Surrogate-model predictions

polar orthorhombic HfO2 (Pca21), Hf on O's site next to interstitial Ni
functional: surrogate HSE06
remark: shallow levels aren't counted
location of ε(-2/-3) above the valence band edge: 5.58 eV

α-quartz SiO2, single Br atom replacing O paired with Mg on the Si sublattice at nearest-neighbour distance
functional: estimated HSE06
remark: shallow levels aren't counted
transition level above valence band (+2/+1): 0.32 eV